Machine-learning estimates, not calculations

R3̄c LaCuO₃(112̄0) on P4/nmm SnO(001) by ML-r2SCAN+rVV10 (remark: this method failed a lab check: work of separation) -> interfacial work of separation 1.22 J/m²
Y(0001) on HfSiO4(101) (zircon structure) by ML-r2SCAN+rVV10 (remark: this method failed a lab check: a work of adhesion's change between two substrates) -> interfacial work of separation 1.98 J/m²
P6₃/mmc AuSn(101̄1) on P3̄m1 BaMg₂Sb₂(0001) by ML-r2SCAN+rVV10 (remark: this method failed a lab check: work of separation) -> interfacial work of separation 1.17 J/m²
P6₃/mmc Co(0001) on I4/mcm TlSe(211) by ML-r2SCAN+rVV10 (remark: this method failed a lab check: work of separation) -> interfacial work of separation 2.02 J/m²
I4/mmm TiAl₃(112) on Pm3̄m BaMoO₃(100) by ML-r2SCAN+rVV10 -> interfacial work of separation 2.15 J/m²
FeSi-structured RhSi(001) covered by Ba(110) by ML-r2SCAN+rVV10 (remark: this method has passed no lab check, and failed one on pairs that react) -> interfacial work of separation 2.18 J/m²
Pnma CoB(210) on Pm3̄m LaZn(110) by ML-r2SCAN+rVV10 -> interfacial work of separation 3.25 J/m²
Pm3̄m LuPd(111) on F4̄3m InSb(111)A by ML-r2SCAN+rVV10 (remark: this method failed a lab check: work of separation) -> interfacial work of separation 2.06 J/m²
I4/mcm Mo₅Si₃(110) on R3̄m MgCN₂(011̄2) by ML-r2SCAN+rVV10 (remark: this method failed a lab check: work of separation) -> interfacial work of separation 1.12 J/m²
Fm3̄m Ir(110) on Cmce Ba₅Sb₄(201) by ML-r2SCAN+rVV10 (remark: this method failed a lab check: work of separation) -> interfacial work of separation 2.74 J/m²
P6₃/mmc Hf₂S(0001) on Fd3̄m HfMo₂(100) by ML-r2SCAN+rVV10 -> interfacial work of separation 4.16 J/m²
Pmn2₁ TaIrTe₄(001) on P6₃/m Sr₃GaN₃(0001) by ML-r2SCAN+rVV10 (remark: this method failed a lab check: work of separation) -> interfacial work of separation 0.55 J/m²
Pmmn Cu₃Ge(100) on P4/mmm CuAu(110) by ML-r2SCAN+rVV10 -> interfacial work of separation 2.59 J/m²
I4/mcm CuAl₂(110) on Pm3̄m FeNi₃(111) by ML-r2SCAN+rVV10 -> interfacial work of separation 4.1 J/m²
V-terminated 211 MAX-structured V₂AlC(0001) covered by Be(0001) by ML-r2SCAN+rVV10 (remark: this method has passed no lab check, and failed one on pairs that react) -> interfacial work of separation 4.66 J/m²
P4/mmm TiAl(110) on Pm3̄m SrHg(111) by ML-r2SCAN+rVV10 -> interfacial work of separation 1.68 J/m²
pseudobrookite-structured Ta₃N₅(110) covered by Al₃Sc(111) by ML-r2SCAN+rVV10 (remark: this method failed its lab check) -> interfacial work of separation 1.74 J/m²
Fm3̄m MgSe(100) on Pbam Bi₂Al₄O₉(100) by ML-r2SCAN+rVV10 -> interfacial work of separation 0.21 J/m²
I4̄ Ni₃P(110) on Fm3̄m ErAs(100) by ML-r2SCAN+rVV10 -> interfacial work of separation 1.94 J/m²
Fm3̄m NiSi₂(110) on P6/mmm TaB₂(0001) by ML-r2SCAN+rVV10 -> interfacial work of separation 4.07 J/m²
Cmcm ScGe(001) on R3̄c Cr₂O₃(011̄2) by ML-r2SCAN+rVV10 (remark: this method failed a lab check: work of separation) -> interfacial work of separation 2.39 J/m²
Fm3̄m YH₂(111) on P6₃/mmc Tl(0001) by ML-r2SCAN+rVV10 -> interfacial work of separation 1.07 J/m²
P4/nmm InBi(001) on F4̄3m DyNiSb(110) by ML-r2SCAN+rVV10 (remark: this method failed a lab check: work of separation) -> interfacial work of separation 1.05 J/m²
P6/mmm ThIr₅(101̄0) on Pm3̄m CuAu₃(110) by ML-r2SCAN+rVV10 -> interfacial work of separation 3.36 J/m²
Pm3̄n W(110) on Fd3̄m Y₂Ti₂O₇(110) by ML-r2SCAN+rVV10 (remark: this method failed a lab check: work of separation) -> interfacial work of separation 2 J/m²
F4̄3m ScPtSb(110) on Pm3̄m Ca₃PN(110) by ML-r2SCAN+rVV10 -> interfacial work of separation 1.61 J/m²
Pm3̄m TiTc(110) on P4₂/mnm MoO₂(100) by ML-r2SCAN+rVV10 -> interfacial work of separation 3.5 J/m²
P6₃/mmc Re(101̄1) on P4/mmm TiAlN₂(001) [rock salt (100)] by ML-r2SCAN+rVV10 -> interfacial work of separation 3.76 J/m²
Pm3̄m YB₆(111) on Pm3̄m PaIr₃(111) by ML-r2SCAN+rVV10 -> interfacial work of separation 4.77 J/m²
Fm3̄m Cu(111) on P6₃/mcm Ti₅Si₃(101̄0) by ML-r2SCAN+rVV10 -> interfacial work of separation 3.51 J/m²
R3̄m Sb(011̄5) on Fm3̄m Ir(110) by ML-r2SCAN+rVV10 -> interfacial work of separation 2.97 J/m²
I4̄ Ni₃P(100) on Fm3̄m TiC(100) by ML-r2SCAN+rVV10 -> interfacial work of separation 3.14 J/m²